ML-r²SCAN+rVV10 predicts that Bi$_{2}$Mn$_{2}$O$_{7}$ in Ima2 has a formation energy of -1.70 eV per atom.
ML-HSE06 predicts that a Si$_{\mathrm{B}}$ center in scandium orthoborate in R$\bar{3}$c (remark: further charges may be stable) has a transition level above valence band (+1/0) of 4.96 eV.
ML-r²SCAN gives CaNd2Te4 in I-42d a bulk modulus of 47.1 GPa.
ML-r²SCAN+rVV10 predicts that Se12F6O2N4 in C2 has a mean electron effective mass of 2.45 electron masses.